Neural-network predictions for materials that may not exist (not calculations).

ML-r2SCAN run on Fe-B-Y glass (14 at.% B and 6 at.% Y, balance Fe) (remark: a learned potential made the glass; the modulus is about 15% above a fully relaxed glass's) finished: elastic modulus (E) = 136 GPa